Rough figures, taken from calculations and perturbed at random

* monoclinic HfO2, Ba in place of one Hf atom paired with La on the Hf site: approximate HSE06 stabilization energy of the pair in Ba_Hf(-2) + La_Hf(-1) → Ba_Hf–La_Hf(-3) -0.59 eV